Estimates, from a fitted model

Columns: ML-estimated highest zone-centre phonon frequency [cm-1]; ML-estimated volume per atom [Å^3]
Ba2VAs3: 321 28.4
CsSClO3: 1161 22.3
calcium iridium platinum oxide (CaIr0.23Pt0.77O3): 671 11.47
AgNd(WO4)2 (I41/a): 908 13.64
B3Ge2Ta4: 657 12.73
dysprosium tantalum sulfide (DyTaS4): 406 21.5
barium cobalt tungsten selenide (Ba7Co3W3Se19): 287 26.1
Cd3S2I2 (Imma): 299 28.6
CeCl4O12: 1168 15.14
ZrCuTeI: 238 25.6
CrIr3I3Br9: 294 29.3
ZrGe0.04Si0.96 (Cmcm): 415 17.53
cesium gold nitride (CsAuN2): 1499 24.7
SiRuS: 499 14.86
GeS3: 482 24.6
Yb(CrSb3)4: 234 23.3
CsN0.3Br0.7O3 (P31): 1087 19.54
cesium cobalt manganese sulfide (Cs2Co0.99Mn0.01S2): 391 32.0
Tm3Ga4Pt4: 223 18.14
F: 1108 15.15
lanthanum niobium oxide (LaNb5O12): 815 12.46
Li3Ce2C4O12Cl: 1552 11.58
rubidium zinc hydride (Rb3ZnH5): 1330 20.6
lutetium zinc hydride (LuZnH5): 1740 8.81